Formula  Space group  Functional  Remark  Result
In<sub>0.875</sub>Al<sub>0.0625</sub>Ga<sub>0.0625</sub>As/Al<sub>0.875</sub>Ga<sub>0.125</sub>Sb interface, strained to Zn<sub>0.6875</sub>Cd<sub>0.3125</sub>Se (110)  -  ML-HSE06 with spin–orbit coupling  this method failed a lab check  ΔE<sub>v</sub> (In<sub>0.875</sub>Al<sub>0.0625</sub>Ga<sub>0.0625</sub>As relative to Al<sub>0.875</sub>Ga<sub>0.125</sub>Sb) -0.5 eV
KB<sub>10</sub>SO<sub>2</sub>F<sub>13</sub>  P2<sub>1</sub>  ML-r2SCAN+rVV10  -  effective mass of a hole (m*<sub>h</sub>) 7 m_e